Estimates, from a fitted model

# ML-estimated volume per atom [Å³]; ML-estimated bulk modulus [GPa]
ScH8N3Cl6, 14.99, 13.6
Ca3GdGa3Si3H6, 15.37, 58
PZnSi2O7, 12.17, 105
GaNbSe4O, 23.7, 27.9
Ca2FeBiO6, 12.30, 148
Sr2AgGaO5.34F0.66, 13.63, 106
P2H10Se4N2O, 14.18, 12.3
Hf5SrAl3, 22.1, 81